{"formula": "Al(110)/monolayer WSSe (S side down)", "xc": "ML-r2SCAN+rVV10", "unrelaxed W_sep [J m-2]": 0.59}
{"formula": "Rh(100)/monolayer WSSe (Se side down)", "xc": "ML-r2SCAN+rVV10", "unrelaxed W_sep [J m-2]": 1.38}
{"formula": "Ni(100)/monolayer SnS", "xc": "ML-r2SCAN+rVV10", "unrelaxed W_sep [J m-2]": 2.76}
{"formula": "Rh(111)/monolayer HfS2", "xc": "ML-r2SCAN+rVV10", "unrelaxed W_sep [J m-2]": 1.64}
{"formula": "PtTe/monolayer PbI2", "xc": "ML-r2SCAN+rVV10", "unrelaxed W_sep [J m-2]": 0.22}
{"formula": "TaC(100)/monolayer MoS2", "xc": "ML-r2SCAN+rVV10", "unrelaxed W_sep [J m-2]": 0.79}
{"formula": "HfTe2/monolayer SnSe", "xc": "ML-r2SCAN+rVV10", "unrelaxed W_sep [J m-2]": 0.33}
{"formula": "Sc(10-10)/monolayer MoTe2", "xc": "ML-r2SCAN+rVV10", "unrelaxed W_sep [J m-2]": 1.84}
{"formula": "HfSiS/monolayer SnS2", "xc": "ML-r2SCAN+rVV10", "unrelaxed W_sep [J m-2]": 0.24}
{"formula": "monolayer HfS2 on Au(111)", "xc": "ML-r2SCAN+rVV10", "unrelaxed W_sep [J m-2]": 0.53}
{"formula": "Sn(100)/monolayer BiOBr", "xc": "ML-r2SCAN+rVV10", "unrelaxed W_sep [J m-2]": 0.28}
{"formula": "Y(10-10)/monolayer HfS2", "xc": "ML-r2SCAN+rVV10", "unrelaxed W_sep [J m-2]": 2.62}